Q: What does an ML model of the study of adsorption in HSE06+D4 (starting from r²SCAN+rVV10's structures) give for a (0001)-oriented surface of trigonal NaPd₂S₃ (P-3m1)?
A: The O* adsorption energy ΔE_ads (hybrid DFT, HSE06+D4) is 2.37 eV.

Task: estimate the ML-DFT (r2SCAN) result for a (210)-oriented surface of cubic PRh₃Zn₂ (P4₁32).
Answer: work function 4.66 eV

Q: What does ML-DFT (r2SCAN) give for double perovskite O₆SbSr₂Tm?
A: The electronic dielectric constant is 3.73.

Q: What does ML-r²SCAN with HSE06's shift give for amorphous Ta54Te25Bi14Si7 oxide (remark: a learned potential made the glass; this method failed a lab check)?
A: The estimated band gap energy by the Tauc method is 4.18 eV.

Task: estimate the ML-r²SCAN+rVV10 result for TiB₂(10-11) deposited on hexagonal CdSe(10-10) (remark: this method failed a lab check).
Answer: work of separation per unit area 1.18 J m-2

Task: estimate the ML-r²SCAN+rVV10 result for the corundum-structured Al₂O₃(0001)/K(110) interface (remark: this method failed a lab check).
Answer: interface separation energy 0.93 J m-2

Task: estimate the ML-r²SCAN with HSE06 band edges result for a Sr_Ca center in cotunnite-type calcium fluoride (under the most favorable growth conditions for the defect) (remark: further charges may be stable).
Answer: defect formation energy at mid-gap 0.15 eV

Q: What does ML-HSE06 + SOC give for Zn0.625Cd0.375S/AlAs0.8125P0.1875 on InP(001) (remark: this method failed a lab check)?
A: The valence band discontinuity ΔE_v (positive if higher in Zn₀.₆₂₅Cd₀.₃₇₅S) is -0.87 eV.